Estimates for ideal, clean interfaces

| Formula | Theory | Remark | W<sub>sep</sub> [J m⁻²] |
|---|---|---|---|
| Pd<sub>3</sub>B (001) (Pnma) on silver tetrafluoroaurate (110) (I4/mcm) | ML-estimated r²SCAN+rVV10 | this method failed a lab check: work of separation | 1.23 |
| lithium zinc nitride (110) (F-43m) on germanium (111) (Fd-3m) | ML-estimated r²SCAN+rVV10 | - | 1.56 |
| HfRu (110) (Pm-3m) on indium antimonide (110) (F-43m) | ML-estimated r²SCAN+rVV10 | this method failed a lab check: work of separation | 2.12 |
| TmMg (100) (Pm-3m) on yttrium chromite (001) (Pnma) | ML-estimated r²SCAN+rVV10 | this method failed a lab check: work of separation | 3.2 |
| indium (110) (I4/mmm) on rhodium monotelluride (10-11) (P6<sub>3</sub>/mmc) | ML-estimated r²SCAN+rVV10 | - | 2 |
| silica (101) (I-42d) on tin disulfide (0001) (P-3m1) | ML-estimated r²SCAN+rVV10 | - | 0.77 |
| VRh<sub>3</sub> (100) (Pm-3m) on SiGe (110) (F-43m) | ML-estimated r²SCAN+rVV10 | this method failed a lab check: work of separation | 4.12 |
| Ru<sub>2</sub>Si (010) (Pnma) on RbLuO<sub>2</sub> (10-14) (R-3m) | ML-estimated r²SCAN+rVV10 | this method failed a lab check: work of separation | 0.89 |
| molybdenum disulfide (0001) (R3m) on KLaO<sub>2</sub> (0001) (R-3m) | ML-estimated r²SCAN+rVV10 | - | 0.27 |
| niobium tetratelluride (100) (P4/mcc) on zinc (0001) (P6<sub>3</sub>/mmc) | ML-estimated r²SCAN+rVV10 | - | 0.52 |
| copper (111) (Fm-3m) on ruthenium ditelluride (100) (Pa-3) | ML-estimated r²SCAN+rVV10 | this method failed a lab check: work of separation | 1.61 |
| Pm-3m ZrRh3(110) on Pm-3m Sc3InN(110) | ML-estimated r²SCAN+rVV10 | - | 3.94 |
| holmium (10-11) (P6<sub>3</sub>/mmc) on dimolybdenum carbide (101) (Pbcn) | ML-estimated r²SCAN+rVV10 | - | 3.97 |
| DyNiSb (110) (F-43m) on silicon carbide (110) (F-43m) | ML-estimated r²SCAN+rVV10 | - | 2.64 |
| Ag(001) on LaInO3(010) (orthorhombic perovskite structure) | ML-estimated r²SCAN+rVV10 | this method failed a lab check: a work of adhesion's change between two substrates | 1.62 |
| diniobium carbide (100) (Pnma) on potassium tetrachloropalladate(II) (111) (P4/mmm) | ML-estimated r²SCAN+rVV10 | this method failed a lab check: work of separation | 2.52 |
| rock salt-structured tantalum carbide (110)–CuPd (110) interface | ML-estimated r²SCAN+rVV10 | this method has passed no lab check, and failed one on pairs that react | 3.96 |
| niobium (100) (Im-3m) on V<sub>3</sub>Ge (110) (Pm-3n) | ML-estimated r²SCAN+rVV10 | - | 4.97 |
| Fm-3m Cu(110) on Pm-3m ZrRh3(100) | ML-estimated r²SCAN+rVV10 | - | 3.5 |
| Im-3m Na(110) on Im-3m Nb(100) | ML-estimated r²SCAN+rVV10 | - | 1.14 |
| carbon (111) (Fd-3m) on SrCaGe (100) (Pnma) | ML-estimated r²SCAN+rVV10 | - | 1.79 |
| Pm-3m HoTl(110) on Pca21 CoAsS(010) | ML-estimated r²SCAN+rVV10 | this method failed a lab check: work of separation | 2.05 |
| trinickel phosphide (101) (I-4) on aluminum tantalate (010) (Pbcn) | ML-estimated r²SCAN+rVV10 | this method failed a lab check: work of separation | 1.26 |
| Cmcm CaPtO3(110) on F-43m TiPtGe(110) | ML-estimated r²SCAN+rVV10 | - | 3.99 |
| P4/nmm InBi(001) on Pm-3m MgAu(100) | ML-estimated r²SCAN+rVV10 | - | 1.02 |
| K-terminated cubic perovskite-structured potassium magnesium fluoride (001)–palladium (111) interface | ML-estimated r²SCAN+rVV10 | this method failed a lab check: a work of adhesion's change between two substrates | 0.38 |
| Im-3m Ra(110) on Pa-3 PtAs2(110) | ML-estimated r²SCAN+rVV10 | this method failed a lab check: work of separation | 2.12 |
| titanium digermanide (010) (Fddd) on thorium (100) (Fm-3m) | ML-estimated r²SCAN+rVV10 | - | 2.42 |
| zinc (0001) (P6<sub>3</sub>/mmc) on V<sub>6</sub>Si<sub>5</sub> (110) (Ibam) | ML-estimated r²SCAN+rVV10 | - | 2.5 |
| titanium nitride (100) (Fm-3m) on Pb<sub>2</sub>OClF (111) (Cmme) | ML-estimated r²SCAN+rVV10 | this method failed a lab check: work of separation | 0.88 |
| sodium (110) (Im-3m) on Na<sub>3</sub>AgO<sub>2</sub> (110) (Ibam) | ML-estimated r²SCAN+rVV10 | this method failed a lab check: work of separation | 0.77 |
| I4/mmm Rb2HgO2(001) on P42/mnm TiO2(100) | ML-estimated r²SCAN+rVV10 | - | 0.31 |